Task: estimate the ML-r2SCAN+rVV10 result for orthorhombic RbCuCeTe₃ in Cmcm.
Answer: energy offset ΔE to the next same-spin valence band 0.004 eV

Q: What does ML-r2SCAN+U give for triclinic NiCr₂Hf₃(PO₄)₆ in P1?
A: The energy offset ΔE to the next same-spin valence band is 0.792 eV.

Task: estimate the ML-r2SCAN+rVV10 result for monoclinic UMn₂Ge₂I₂Br₁₀ in C2/m.
Answer: energy offset ΔE to the next same-spin valence band 0.090 eV

Task: estimate the ML-DFT (r2SCAN) result for monoclinic Eu(OH)Cl in C2/m.
Answer: energy offset ΔE to the next same-spin valence band 0.000 eV